# Neural-network predictions (not calculations)

We ran ML-HSE06 on amorphous lanthanum silicon tantalum oxynitride (La0.53Si0.42Ta0.05O1.415N0.23) (remark: a learned potential made the glass) and found that its predicted band gap E_g including band-tail states is 4.61 eV.
When amorphous S0.35Se0.31Sb0.27Si0.07 is calculated with ML-r2SCAN+D3 (remark: a learned potential made the glass), the predicted electronic band gap ignoring tail states is 1.66 eV.
We ran ML-HSE06 on amorphous Se0.59Ge0.32Al0.09 (remark: a learned potential made the glass) and found that its predicted electronic band gap ignoring tail states is 2.25 eV.
When amorphous Sb0.32Se0.29S0.28Si0.11 is calculated with ML-r2SCAN+D3 (remark: a learned potential made the glass), the predicted electronic band gap ignoring tail states is 1.77 eV.
When amorphous silicon yttrium strontium oxynitride (Si0.65Y0.27Sr0.08O1.276N0.339) is calculated with ML-r2SCAN (remark: a learned potential made the glass), the predicted band gap E_g including band-tail states is 3.75 eV.
When amorphous Si0.46Mg0.24La0.16Al0.14O1.61 is calculated with ML-r2SCAN (remark: a learned potential made the glass), the predicted band gap E_g including band-tail states is 4.37 eV.
When amorphous Si61Sr33La6 oxynitride with 27% N is calculated with ML-HSE06 (remark: a learned potential made the glass), the predicted band gap E_g including band-tail states is 4.28 eV.
When amorphous gallium lanthanum aluminum oxynitride (Ga0.49La0.38Al0.13O1.072N0.285) is calculated with ML-r2SCAN (remark: a learned potential made the glass), the predicted band gap E_g including band-tail states is 2.89 eV.
We ran ML-r2SCAN on amorphous Si79Sr21 oxide (remark: a learned potential made the glass) and found that its predicted band gap E_g including band-tail states is 4.34 eV.
We ran ML-r2SCAN+D3 on amorphous As0.45Se0.4Te0.08Ge0.07 (remark: a learned potential made the glass) and found that its predicted electronic band gap ignoring tail states is 1.51 eV.
When amorphous Si0.66Ta0.27Sc0.07O2.1 is calculated with ML-HSE06 (remark: a learned potential made the glass), the predicted band gap E_g including band-tail states is 5.19 eV.
When amorphous silicon magnesium oxynitride (Si0.74Mg0.26O1.02N0.48) is calculated with ML-r2SCAN (remark: a learned potential made the glass), the predicted band gap E_g including band-tail states is 3.48 eV.
We ran ML-HSE06 on amorphous Te0.62As0.32Ge0.06 (remark: a learned potential made the glass) and found that its predicted electronic band gap ignoring tail states is 1.33 eV.
When amorphous Si75Ti21La4 oxide is calculated with ML-r2SCAN (remark: a learned potential made the glass), the predicted band gap E_g including band-tail states is 3.54 eV.
When amorphous silicon strontium tantalum oxynitride (Si0.51Sr0.3Ta0.19O0.993N0.535) is calculated with ML-HSE06 (remark: a learned potential made the glass), the predicted band gap E_g including band-tail states is 3.74 eV.
When amorphous silicon magnesium titanium oxynitride (Si0.63Mg0.29Ti0.08O1.466N0.163) is calculated with ML-r2SCAN (remark: a learned potential made the glass), the predicted band gap E_g including band-tail states is 2.69 eV.
When amorphous Ga55La35Mg10 oxide is calculated with ML-HSE06 (remark: a learned potential made the glass), the predicted band gap E_g including band-tail states is 4.66 eV.
When amorphous SiTiOx (Si:Ti = 87:13) is calculated with ML-r2SCAN (remark: a learned potential made the glass), the predicted band gap E_g including band-tail states is 4.00 eV.
We ran ML-HSE06 on amorphous Si0.43La0.38Y0.09Ti0.1O1.77 (remark: a learned potential made the glass) and found that its predicted band gap E_g including band-tail states is 5.00 eV.
We ran ML-r2SCAN on amorphous Si0.76Y0.14Ti0.1Ox (remark: a learned potential made the glass) and found that its predicted band gap E_g including band-tail states is 3.56 eV.
When amorphous silicon strontium yttrium oxynitride (Si0.83Sr0.1Y0.07O1.499N0.244) is calculated with ML-HSE06 (remark: a learned potential made the glass), the predicted band gap E_g including band-tail states is 4.80 eV.
When amorphous silicon scandium aluminum yttrium oxynitride (Si0.44Sc0.39Al0.13Y0.04O1.316N0.269) is calculated with ML-r2SCAN (remark: a learned potential made the glass), the predicted band gap E_g including band-tail states is 3.46 eV.
We ran ML-HSE06 on amorphous S0.43As0.33Ga0.18Ge0.06 (remark: a learned potential made the glass) and found that its predicted electronic band gap ignoring tail states is 2.21 eV.
When amorphous S0.46As0.25Ge0.2Si0.09 is calculated with ML-r2SCAN+D3 (remark: a learned potential made the glass), the predicted electronic band gap ignoring tail states is 1.83 eV.
When amorphous Ge18Si8Sb5Se69 is calculated with ML-HSE06 (remark: a learned potential made the glass), the predicted electronic band gap ignoring tail states is 2.39 eV.
We ran ML-r2SCAN+D3 on amorphous Se0.74As0.18S0.08 (remark: a learned potential made the glass) and found that its predicted electronic band gap ignoring tail states is 1.63 eV.
When amorphous Ga0.48Ge0.35Sb0.17 is calculated with ML-r2SCAN+D3 (remark: a learned potential made the glass), the predicted electronic band gap ignoring tail states is 1.39 eV.
We ran ML-HSE06 on amorphous S0.58Sb0.22Ge0.2 (remark: a learned potential made the glass) and found that its predicted electronic band gap ignoring tail states is 2.40 eV.
We ran ML-r2SCAN on amorphous Al38Si38Y24 oxide (remark: a learned potential made the glass) and found that its predicted band gap E_g including band-tail states is 4.55 eV.
We ran ML-r2SCAN on amorphous La0.46Ta0.41Al0.13O1.91 (remark: a learned potential made the glass) and found that its predicted band gap E_g including band-tail states is 4.09 eV.
We ran ML-HSE06 on amorphous Si0.9Ti0.06Al0.04Ox (remark: a learned potential made the glass) and found that its predicted band gap E_g including band-tail states is 5.28 eV.
We ran ML-HSE06 on amorphous Ga46Ge6Te48 (remark: a learned potential made the glass) and found that its predicted electronic band gap ignoring tail states is 1.78 eV.